# Predictions of a model fitted to DFT for real and hypothetical materials

[ML-HSE] cubic Tb3BiTe3S3 (I213, no. 199) (remark: 4f levels left out): estimated Eg = 2.0 eV
[ML-r²SCAN] hexagonal TiZr2Sb3 (P63mc, no. 186): room-temperature resistivity = 62 micro-ohm cm
[ML-r2SCAN+rVV10] glassy AsTeSe (atomic ratio As:Te:Se = 26:42:32) (remark: a learned potential made the glass): energy of formation = 0.1 eV/atom
[ML-r2SCAN+rVV10] As(01-12)/1L GeS: unrelaxed work of separation W_sep = 0.4 J/m²
[an ML model of a learned potential] amorphous Sb82La18 oxynitride with 12% N: ρ = 5.2 g/cm³
[ML-r²SCAN] tetragonal Hf2Ti6V6RuRh (I4/mmm, no. 139): ħω_p = 2.7 eV
[ML-r2SCAN with HSE06's shift] amorphous Si83P10Li7 oxide (remark: a learned potential made the glass; this method failed a lab check): estimated Tauc band gap = 7.7 eV
[ML-r2SCAN+rVV10] Pb(111) on Zr-ended SrZrO3(010) (orthorhombic perovskite structure) (remark: this method failed a lab check): work of separation = 0.6 J/m²
[ML-r2SCAN with HSE06 band edges] cubic IrSbSe (P213, no. 198), phosphorus substitutional on selenium (remark: further charges may be stable): transition level ε(0/-) measured from the VBM = 0.1 eV
[ML-r²SCAN] trigonal ScHf3N (P3m1, no. 156): room-temperature resistivity = 77 micro-ohm cm
[ML-BEEF-vdW, on RPBE's structures] tetragonal Sr5MgIn4 (103) surface (P4/mmm, no. 123): E_ads(H) from BEEF-vdW = -0.4 eV
[ML-r2SCAN+rVV10] amorphous Zn66Si34 oxide (remark: a learned potential made the glass): ρ = 4.2 g/cm³
[ML-r2SCAN+rVV10] V6C5(0001) [P3112] grown on Sr3SiO5(110) [P4/ncc] (remark: this method failed a lab check): work of separation = 1.3 J/m²
[ML-r²SCAN] tarapacaite (dipotassium chromate), (100) slab, from the bulk band edges: valence band maximum below the vacuum level = 6.1 eV
[ML-r2SCAN+rVV10] Cu(001) on SrMoO3(110) (cubic perovskite structure) (remark: this method failed a lab check): work of separation = 1.6 J/m²
[ML-r2SCAN with HSE06 band edges] CaZrO3 (Pnma), F on O's site (remark: further charges may be stable): transition level ε(+/0) measured from the VBM = 5.5 eV